Surrogate-model predictions

## BaSb$_{2}$O$_{6}$(11-20) [P-31m]/Al$_{4}$CO$_{4}$(010) [Cmc2$_{1}$]
estimated r2SCAN+rVV10 results
work of separation: 1.7 J/m2

## TiRe(100) [Pm-3m]/Ni$_{3}$Sn$_{4}$(001) [C2/m]
estimated r2SCAN+rVV10 results
work of separation: 3.5 J/m2

## DyH$_{2}$(111) [Fm-3m]/MoS$_{2}$(0001) [R3m]
estimated r2SCAN+rVV10 results
remark: this method failed a lab check: work of separation
work of separation: 1.1 J/m2

## Y$_{2}$Si$_{2}$O$_{7}$(110)–CuZn(110) interface
estimated r2SCAN+rVV10 results
remark: this method failed a lab check: a work of adhesion's change between two substrates
work of separation: 0.9 J/m2

## Mg$_{2}$Ge(110) [Fm-3m]/CaTiO$_{3}$(100) [Pnma]
estimated r2SCAN+rVV10 results
work of separation: 1.2 J/m2

## Ti$_{8}$Se$_{3}$(001) [C2/m]/BeF$_{2}$(10-11) [P3$_{1}$21]
estimated r2SCAN+rVV10 results
remark: this method failed a lab check: work of separation
work of separation: 1.1 J/m2

## CuAu$_{3}$(100) [Pm-3m]/ZnSnP$_{2}$(100) [I-42d]
estimated r2SCAN+rVV10 results
remark: this method failed a lab check: work of separation
work of separation: 1.9 J/m2

## Ti$_{5}$Si$_{4}$(001) [P4$_{1}$2$_{1}$2]/AcOCl(001) [P4/nmm]
estimated r2SCAN+rVV10 results
remark: this method failed a lab check: work of separation
work of separation: 0.6 J/m2

## LaScO$_{3}$(010)–Sn(100) interface
estimated r2SCAN+rVV10 results
remark: this method failed a lab check: a work of adhesion's change between two substrates
work of separation: 1.1 J/m2

## Ge(111) [Fd-3m]/Ag$_{2}$SeO$_{4}$(011) [Fddd]
estimated r2SCAN+rVV10 results
work of separation: 1.1 J/m2

## LaCu$_{2}$(10-11) [P6/mmm]/Ni(111) [Fm-3m]
estimated r2SCAN+rVV10 results
work of separation: 3.4 J/m2

## Ga$_{2}$Te$_{5}$(121) [I4/m]/MgO(100) [Fm-3m]
estimated r2SCAN+rVV10 results
work of separation: 0.5 J/m2

## KYS$_{2}$(0001) [R-3m]/Ba$_{2}$ZnN$_{2}$(001) [I4/mmm]
estimated r2SCAN+rVV10 results
work of separation: 0.6 J/m2

## P63mc ZnO(10-10) on 4H SiC(0001)B
estimated r2SCAN+rVV10 results
work of separation: 3.3 J/m2

## N-terminated Ta$_{2}$N(−12−11)–Ni(001) interface
estimated r2SCAN+rVV10 results
remark: this method has passed no lab check, and failed one on pairs that react
work of separation: 4.2 J/m2

## ZrN(100) [Fm-3m]/ThIr$_{5}$(0001) [P6/mmm]
estimated r2SCAN+rVV10 results
work of separation: 3.9 J/m2

## YGe$_{3}$(001) [Cmcm]/Mg$_{3}$Sb$_{2}$(0001) [P-3m1]
estimated r2SCAN+rVV10 results
remark: this method failed a lab check: work of separation
work of separation: 1.1 J/m2

## Pt$_{2}$Ge$_{3}$(100) [Pnma]/In(101) [I4/mmm]
estimated r2SCAN+rVV10 results
work of separation: 2.2 J/m2

## LaS(100) [Fm-3m]/Ga$_{4}$GeO$_{8}$(20-1) [C2/m]
estimated r2SCAN+rVV10 results
remark: this method failed a lab check: work of separation
work of separation: 1.2 J/m2

## LaRu$_{2}$(111) [Fd-3m]/ScPd$_{3}$(100) [Pm-3m]
estimated r2SCAN+rVV10 results
work of separation: 3 J/m2

## Fe$_{3}$C(010) [Pnma]/NbGe$_{2}$(10-10) [P6$_{2}$22]
estimated r2SCAN+rVV10 results
work of separation: 3.7 J/m2

## LaSn$_{3}$(110) [Pm-3m]/CaAg(010) [Cmcm]
estimated r2SCAN+rVV10 results
work of separation: 1.7 J/m2

## RbN$_{3}$(001) [I4/mcm]/YPtSb(100) [F-43m]
estimated r2SCAN+rVV10 results
work of separation: 0.8 J/m2

## TiRu(100) [Pm-3m]/PbS(110) [Fm-3m]
estimated r2SCAN+rVV10 results
remark: this method failed a lab check: work of separation
work of separation: 2.4 J/m2